Properties predicted by machine learning for materials that may not exist (not first-principles results):

| compound | symmetry | theory | Drude plasma frequency [eV] |
|---|---|---|---|
| tetragonal Mg3Zn4Sn2Pd9Au18 | P4/mmm | ML-DFT-r2SCAN | 5.3 |
| orthorhombic Ba3YSe4 | Cmmm | ML-r2SCAN+rVV10 | 3.1 |